Surrogate-model predictions

## zinc-blende GaAs (space group F-43m), S on As's site next to interstitial Co
estimated hybrid DFT (HSE06) results
association energy (S_As (q = +1) + Co_i (q = +1) -> (S_As-Co_i) (q = +2), isolated defects minus complex): -0.37 eV

## bixbyite Sc2O3 (space group Ia-3), interstitial iron diffusion, q = +2
ML-predicted hybrid DFT (HSE06) results
migration barrier: 1.34 eV

## Si2N2O (space group Cmc21), In on Si's site next to interstitial H
estimated hybrid DFT (HSE06) results
association energy (neutral defects, isolated defects minus complex): 4.89 eV

## zinc-blende ZnS (space group F-43m), interstitial palladium diffusion, q = +2
ML-hybrid DFT (HSE06) results
migration barrier: 0.75 eV

## hexagonal La2O3, (Mo_La–Be_i) defect complex
estimated hybrid DFT (HSE06) results
remark: shallow levels aren't counted
(0/-1) acceptor level above the valence band: 4.2 eV

## monoclinic ZrO2 (space group P21/c), vacancy of O next to interstitial Ni
surrogate hybrid DFT (HSE06) results
remark: shallow levels aren't counted
(+4/+3) transition level above the valence band: 1.77 eV

## Si, (Co_i–Na_i) defect complex
ML-hybrid DFT (HSE06) results
association energy (neutral defects, isolated defects minus complex): 0.23 eV

## C (space group Fd-3m), Li on C's site next to Si on C's site
estimated hybrid DFT (HSE06) results
association energy (neutral defects, isolated defects minus complex): 2 eV

## SiC (space group F-43m), Mn migration by the vacancy mechanism, 3C, on Si's site, paired with a vacancy of Si, charge -2
estimated DFT (r2SCAN) results
migration barrier: 3.82 eV

## HfZrO4 (space group Pc), (Be_Hf–Si_O) defect complex, an ordered alloy
ML-hybrid DFT (HSE06) results
remark: shallow levels aren't counted
(0/-2) transition level below the conduction band: 1.85 eV

## baddeleyite-type HfO2, (N_O–v_O) defect complex
ML-estimated hybrid DFT (HSE06) results
remark: shallow levels aren't counted
(+4/+1) transition level below the conduction band: 4.38 eV

## CoSi2 (space group Fm-3m), Mo migration by the vacancy mechanism, fluorite-type, on Si's site, paired with a vacancy of Si
surrogate DFT (r2SCAN) results
migration barrier: 2.02 eV

## beta-Ga2O3 (space group C2/m), (Ga_i–O_i) defect complex
ML-predicted hybrid DFT (HSE06) results
association energy (Ga_i (q = +3) + O_i (q = 0) -> (Ga_i-O_i) (q = +3), isolated defects minus complex): 0.46 eV

## rhombohedral LaAlO3 (space group R-3c), N on O's site next to W on Al's site
ML-estimated hybrid DFT (HSE06) results
association energy (N_O (q = -1) + W_Al (q = 0) -> (N_O-W_Al) (q = -1), isolated defects minus complex): 0.33 eV

## θ-Al2O3 (space group C2/m), vacancy-mediated phosphorus diffusion on the oxygen sublattice, q = +3
surrogate DFT (r2SCAN) results
migration barrier: 2.51 eV

## cubic Y2O3, (Ti_Y–Zn_Y) defect complex
ML-hybrid DFT (HSE06) results
association energy (Ti_Y (q = +1) + Zn_Y (q = 0) -> (Ti_Y-Zn_Y) (q = +1), isolated defects minus complex): 0.54 eV